Al₂O₆W [C2]
functional: ML-r²SCAN
estimated energy gap: 3.2 eV

Pt₃Rh₈ [C2/m]
functional: ML-r²SCAN
estimated energy gap: 0.0 eV

Mg₁₆N₃₂P₇SbSc₈ [Cm]
functional: ML-r2SCANh
estimated energy gap: 3.2 eV

Al₈GaLa₃O₂₃Y₄ [P2₁]
functional: ML-r²SCAN
estimated energy gap: 3.3 eV

C₁₂H₁₇BO₄S [P1̄]
functional: ML-r2SCAN+rVV10
estimated energy gap: 3.8 eV

Ag₂Cd₂O₃ [I23]
functional: ML-SCAN
estimated energy gap: 0.0 eV

GaMo₂Zn₆ [P3̄m1]
functional: ML-r²SCAN
estimated energy gap: 0.0 eV

Hg3BaO4 [Pmmm]
functional: ML-r²SCAN
estimated energy gap: 0.4 eV

Bi₂OsSc₃Y₃ [P6̄m2]
functional: ML-r2SCAN+rVV10
estimated energy gap: 0.0 eV

Mn2PdS4 [Fd-3m]
functional: ML-r²SCAN
estimated energy gap: 0.0 eV

Mg2Ti3N2 [P63/mmc]
functional: ML-r²SCAN
estimated energy gap: 0.0 eV

As₄CdGa₄S [Cccm]
functional: ML-r2SCAN+rVV10
estimated energy gap: 0.8 eV

Br₆Cs₂KSc [Fm3̄m]
functional: ML-r2SCAN+rVV10
estimated energy gap: 3.8 eV

NiPt₇Sr₆V [Cmmm]
functional: ML-r²SCAN
estimated energy gap: 0.0 eV

NiNp₃O₁₂Rb₄ [I4/mmm]
functional: ML-r2SCAN+U
estimated energy gap: 1.6 eV

Ba4Ag3Zn [Pmm2]
functional: ML-r²SCAN
estimated energy gap: 0.0 eV

BrHNa₂S [P2₁/m]
functional: ML-r²SCAN
estimated energy gap: 4.1 eV

Ba₂GeO₄ [I4/mmm]
functional: ML-r2SCAN+rVV10
estimated energy gap: 3.0 eV

Fe10OF8 [P3m1]
functional: ML-r²SCAN
estimated energy gap: 0.0 eV

In₇RhSrYb [P4mm]
functional: ML-LDA
estimated energy gap: 0.0 eV

Cu₂NpO₆ [Pnnm]
functional: ML-r²SCAN
estimated energy gap: 0.1 eV

AgCd₂₁GaHg₈S₃₁ [Cm]
functional: ML-r2SCAN+rVV10
estimated energy gap: 0.7 eV

CsHf₄Si₆Te₂ [Cmmm]
functional: ML-r2SCAN+rVV10
estimated energy gap: 0.0 eV

NaMgScTe3 [P1]
functional: ML-r2SCAN+rVV10
estimated energy gap: 1.3 eV

AsAuCu₂S₄ [I4̄2m]
functional: ML-r²SCAN
estimated energy gap: 0.0 eV

As₁₇BrH₁₅OS [P2₁]
functional: ML-r2SCAN+rVV10
estimated energy gap: 1.4 eV

MgIn2Pd9Pt2 [P-6m2]
functional: ML-r²SCAN
estimated energy gap: 0.0 eV

O₁₂Ru₂S₃ [Cmm2]
functional: ML-r²SCAN
estimated energy gap: 0.7 eV

Ca15TeS14 [P63/mmc]
functional: ML-r²SCAN
estimated energy gap: 1.8 eV

C₁₃H₁₇NO₃SSe₂ [P1̄]
functional: ML-r2SCAN+rVV10
estimated energy gap: 2.5 eV

Ca₆Cd₂₀In₃ [R3̄m]
functional: ML-r²SCAN
estimated energy gap: 0.0 eV

Ba6AgS5 [P-3m1]
functional: ML-r²SCAN
estimated energy gap: 0.0 eV